Machine-learning estimates, not calculations

hafnium zirconium oxide (HfZrO4) (Pc), titanium–boron defect pair (Ti_{Hf}–B_{Hf}), alloy with ordered site occupancy
functional: estimated HSE06
binding energy (positive if they attract) (B_Hf(-1) + Ti_Hf(-2) → B_Hf–Ti_Hf(-3)): 0.13 eV

2H-WS2 (P6_3/mmc), vacancy–beryllium defect pair (V_{W}–Be_{W})
functional: ML-HSE06
binding energy (positive if they attract) (Be_W(-2) + v_W(-1) → Be_W–v_W(-3)): 0.3 eV

zinc-blende InP, tin–carbon defect pair (Sn_{In}–C_{In})
functional: ML-predicted HSE06
binding energy (positive if they attract) (Fermi level at the conduction band's bottom): 0.47 eV

monoclinic ZrO2 (P2_1/c), cobalt–vacancy defect pair (Co_{i}–V_{O})
functional: ML-predicted HSE06
binding energy (positive if they attract) (between neutral defects): 0.98 eV